Task: estimate the ML-r²SCAN+rVV10 result for a (310)-oriented surface of monoclinic titanium oxide (Ti₅O₂) [C2/c, no. 15].
Answer: γ_surf 2.4 J m-2

Q: What does ML-r²SCAN give for a (10-1)-oriented surface of monoclinic Cs₃Au₃Bi₂ intermetallic [C2/c, no. 15]?
A: The γ_surf is 0.2 J m-2.

Q: What does ML-r²SCAN give for a (001)-oriented surface of monoclinic AgInP₂O₇ [P2₁/c, no. 14]?
A: The γ_surf is 0.7 J m-2.

Task: estimate the ML-r²SCAN result for a (1-22)-oriented surface of triclinic MnFe₄Ga intermetallic [P-1, no. 2].
Answer: γ_surf 2.0 J m-2

Q: What does ML-r²SCAN+rVV10 give for a (001)-oriented surface of tetragonal neodymium protactinium selenide (NdPa₃Se₆) [I4₁/amd, no. 141]?
A: The γ_surf is 0.7 J m-2.

Task: estimate the ML-r²SCAN result for the (10-13) surface of LiBaP [P63/mmc].
Answer: γ_surf 0.7 J m-2

Q: What does ML-r²SCAN give for a (114)-oriented surface of tetragonal SrCa₂Mg intermetallic [P4mm, no. 99]?
A: The γ_surf is 0.5 J m-2.

Q: What does ML-r²SCAN give for a (111)-oriented surface of orthorhombic potassium lutetium oxide (KLuO₃) [Ibca, no. 73]?
A: The γ_surf is 0.6 J m-2.

Task: estimate the ML-r²SCAN result for the (110) surface of Fe3Pd [Pm-3n].
Answer: γ_surf 2.1 J m-2

Q: What does ML-r²SCAN give for the (111) surface of TiSr2Cu [Cmmm]?
A: The γ_surf is 0.5 J m-2.

Task: estimate the ML-r²SCAN result for a (110)-oriented surface of cubic ScPdBi intermetallic [F-43m, no. 216].
Answer: γ_surf 1.1 J m-2

Q: What does ML-r²SCAN give for a (110)-oriented surface of orthorhombic calcium vanadium nitride (Ca₂VN₃) [Cmc2₁, no. 36]?
A: The γ_surf is 1.2 J m-2.